Estimated by a model fitted to DFT

- P21/c MoO2 (10-1)/P63/mmc BaAgSb (0001) junction: ML-r2SCAN+rVV10 (remark: this method failed a lab check: work of separation) ideal work of separation 0.95 J/m^2
- Pm-3m LaZn (110)/R-3 ZnSnF6 (01-12) junction: ML-r2SCAN+rVV10 (remark: this method failed a lab check: work of separation) ideal work of separation 3.47 J/m^2
- Fm-3m Pt (100)/R-3m Sr2NI (0001) junction: ML-r2SCAN+rVV10 (remark: this method failed a lab check: work of separation) ideal work of separation 0.79 J/m^2
- V(110) on O-ended PdCoO2(0001) (delafossite structure): ML-r2SCAN+rVV10 (remark: this method has passed no lab check, and failed one on pairs that react) ideal work of separation 6.38 J/m^2